# Estimates from a network trained on simulations (not calculations)

La3Ta2Pt7 (R-3m)
functional: ML-DFT (r2SCAN)
plasma frequency ωp: 3.12 eV